A fitted model's guesses for materials that may not exist (not simulated directly).

With ML-HSE06 hybrid DFT, we obtain for KICl2 (Pnma) a double refraction of 0.438.
Calculations on C12H9NO3 (P-1) with ML-HSE06 hybrid DFT yield an estimated lowest direct bandgap of 2.98 eV.
With ML-r2SCAN meta-GGA, we obtain for Mg5WTi6 (Cmmm) an elastic tensor component C13 of 68 GPa.
Calculations on Sn4Al2Y3 (C2/m) with ML-r2SCAN meta-GGA yield an ε2^inter(5 eV) of 7.80.
With ML-DD-r2SCANH, we obtain for Pr2O2Se (I4/mmm) (remark: 4f levels left out) a DD-r2SCANH minimum direct gap minus fundamental gap of 0.200 eV.
With ML-r2SCAN meta-GGA, we obtain for K4Na5Se4O16F (P-1) an elastic tensor component C66 of 17.8 GPa.
With ML-r2SCAN+rVV10, we obtain for GaAlAsP (R3m) (at 300 K) a median group velocity of heat-carrying phonons of 3.13 km/s.
With ML-r2SCAN+rVV10 shifted to the HSE06 gap, we obtain for BaRb2FrCl5 (Immm) an optical anisotropy Δn in the long-wavelength limit of 0.0144.
Calculations on CsMgCl3 (P63/mmc) (at 300 K) with ML-r2SCAN+U+rVV10 yield a thermal-conductivity-weighted median phonon lifetime of 2.03 ps.
With ML-r2SCAN meta-GGA, we obtain for In3Mn4RbS24I4 (P-1) a volume per atom of 26.1 A^3/atom.
Calculations on Ir4CoTa3 (Pbca) with ML-r2SCAN meta-GGA yield a spin polarization at the Fermi level of -3 %.
With ML-r2SCAN+U+rVV10, we obtain for V2Rb3Br9 (Amm2) an energy separation to the next valence band of the same spin of 0.005 eV.